A fitted model's guesses (not simulated directly)

According to ML-r2SCAN+rVV10, NiAl(110) on top of LiYF4(101) (scheelite type) (remark: this method failed a lab check) has an interface separation energy of 0.48 J m-2.
At the ML-r2SCAN level, Ta-Si-W-Hf-O glass (cation ratio Ta:Si:W:Hf = 43:29:17:11) (remark: a learned potential made the glass) shows a static k value of 10.6.
According to ML-r2SCAN with HSE06 band edges, GaAs(100) covered by CoSn2 (remark: this method failed a lab check) has an n-type Schottky barrier height of 0.71 eV.
According to ML-GW (G₀W₀@r2SCAN), Sc2Sn2O5 (space group P2_1) has a predicted bandgap energy of 3.21 eV.
At the ML-r2SCAN+rVV10 level, Cu3TaTeSe3 (space group R3m) (evaluated at temperature T = 300 K) shows a lattice thermal conductivity κl in the absence of isotopic disorder of 4.9 W m-1 K-1.
At the ML-RPBE level, the CaNi4Ga2 (102) surface (space group I4/mcm) shows a RPBE ΔE_ads(*H) of -0.67 eV.
At the ML-r2SCAN with HSE06 band edges level, Na vacancy in Na4CaSi2Se6 (space group C2) (in the growth that favours it most) (remark: further charges may be stable) shows an energy of defect formation with the Fermi level at the gap centre of 0.01 eV.
At the ML-r2SCAN+rVV10 with HSE06 band edges level, monolayer GaTe on Y(0001) (remark: this method failed a lab check) shows an n-type Schottky barrier height of 1.00 eV.
At the ML-r2SCAN, quasi-harmonic to first order level, RbClO4 (space group F-43m) shows a direction-averaged linear expansion coefficient αL(300 K) computed with the r2SCAN functional of 32.2 ×10⁻⁶ K⁻¹.
According to ML-GW (G₀W₀@r2SCAN), K3YAs2O6 (space group P-3m1) has a predicted bandgap energy of 6.12 eV.
According to ML-HSE06 + spin-orbit coupling, the CdSeTe (Te fraction 0.25)/In0.4375Ga0.5625As0.5Sb0.5 interface, strained to Al0.125Ga0.875Sb (110) (remark: this method failed a lab check) has a valence band offset ΔEv (positive if lower in In0.4375Ga0.5625As0.5Sb0.5) of -0.86 eV.
According to an ML model of a learned potential, Si21.1Al18O44.5N16.5 glass has a density (d) of 2.73 g/cm^3.
According to ML-r2SCAN+rVV10 with HSE06 band edges, the Os(0001)–monolayer GaS interface (remark: this method failed a lab check) has an n-type Schottky barrier height of 0.78 eV.
At the ML-r2SCAN level, amorphous Co60La31B9 (remark: a learned potential made the glass) shows an energy of formation of 0.01 eV/atom.
At the ML-r2SCAN+rVV10 level, Ta6SiSn2Te12 (space group P-1) shows a predicted bandgap energy of 0.00 eV.
At the ML-r2SCAN level, YP3O9 (space group C2/c) shows a predicted bandgap energy of 6.56 eV.